Estimates, from a fitted model

Columns: ML-estimated volume per atom [Å³]; ML-estimated bulk modulus [GPa]; ML-estimated formation energy [eV/atom]
Ba4Tm2Fe2O11 = 15.1 109 -2.88
monoclinic Lu2P2GaO (No. 12) = 18.5 96 -1.90
CaIn3Cu = 23 55 -0.34
BaLa2PO6 = 15.3 97 -3.47